Estimates, from a fitted model

ML-estimated fundamental band gap [eV]
Ba2Zn0.9Cd0.1S3 (Pnma): 3.1
TlTbS4: 2.0
KSmSe2: 3.0
KBa3Sn2O6 (C2/c): 2.9
Ge0.94Sn0.06O2: 4.5
Y4Zr3O12: 5.2
Nd5P2O9Cl3: 4.9
Gd0.4Sc1.6Se3: 1.1
Cs3Nb2As0.94Sb0.06Se11: 1.4
MoBr2: 2.7
NiH2CO3: 3.8
TiCo0.41Ni0.59O3: 2.3
Ba2Ti3S9: 1.0
La4NS3Cl3: 3.5
As0.27P0.73: 0.18
CsTa3S2O12: 3.9